{"compound": "Mg2Nb2O7", "space_group": "C2/m", "system": "niobium self-interstitial", "method": "ML-HSE06", "remark": "further charges may be stable", "(+/0) donor level above the valence band [eV]": 4.16}
{"compound": "largely disordered IrLu/a-HfO2, interfacial oxygen 7 nm⁻²", "method": "ML-r²SCAN", "remark": "a learned potential made the glass; this method failed a lab check", "effective metal work function [eV]": 3.95}
{"compound": "SrTm2O4", "space_group": "Cmcm", "method": "ML-r²SCAN", "electron band mass [m_0]": 0.65}
{"compound": "lanthanum niobate (LaNbO4)", "space_group": "C2/c", "system": "(010) slab", "method": "ML-RPBE", "DFT-RPBE adsorption energy E_ads of O [eV]": 2.83}
{"compound": "amorphous P oxynitride with 39% N", "method": "ML-r²SCAN", "remark": "a learned potential made the glass", "total dielectric constant (electronic + ionic)": 5.95}
{"compound": "CoRu11O48", "space_group": "P1", "method": "ML-r2SCAN+rVV10", "enthalpy of formation [eV/atom]": -0.66}
{"compound": "FeWSe3SO13", "space_group": "P63", "system": "neutral Fe vacancy, Fe-rich", "method": "ML-r²SCAN", "ΔEf [eV]": 6.90}
{"compound": "H in the Co matrix (T = 600 K)", "method": "ML-r²SCAN", "grain boundary segregation free energy [eV]": -0.22}